Machine-learning estimates, not calculations

Task: estimate the ML-predicted HSE06 result for Si-site Sr with an adjacent Si vacancy [+2] in SiC (4H).
Answer: migration barrier 4.93 eV